ML-r2SCAN+rVV10 gives a LaH2(111)/BiTaO4(100) stack an interfacial dipole of -1.40 eV.

ML-r2SCAN+rVV10 predicts that a V(110)/AlO2H(100) stack has an interfacial dipole of 2.53 eV.

ML-r2SCAN+rVV10 gives Fm-3m ScAs(100) on C2/m As2Te3(001) an interfacial dipole of -0.08 eV.

ML-r2SCAN+rVV10 gives a CaAg(010)/BaCu2S2(100) stack, coincidence cell 3 an interfacial dipole of -1.22 eV.

ML-r2SCAN+rVV10 predicts that Pm-3m NbIr3(110) on P63/mmc BaAgSb(0001) has an interfacial dipole of 3.16 eV.

ML-r2SCAN+rVV10 predicts that a ZrS3(001)/tetragonal PbTiO3(100) stack has an interfacial dipole of -0.47 eV.

ML-r2SCAN+rVV10 gives an InSb(100)/Sr4P2O(001) stack an interfacial dipole of 1.61 eV.

ML-r2SCAN+rVV10 gives an YH2(111)/CuInS2(101) stack an interfacial dipole of -2.09 eV.

ML-r2SCAN+rVV10 predicts that a La3TaO7(110)/B(01-12) stack has an interfacial dipole of -2.64 eV.

ML-r2SCAN+rVV10 gives I4/mmm La2BiO2(101) on I-42d AgAlTe2(110) an interfacial dipole of -2.29 eV.

ML-r2SCAN+rVV10 predicts that a ZrAl3(001)/Mg2Ge(110) stack, coincidence cell 2 has an interfacial dipole of 0.45 eV.

ML-r2SCAN+rVV10 predicts that a Mo3B2(201)/c-BN(110) stack has an interfacial dipole of -0.43 eV.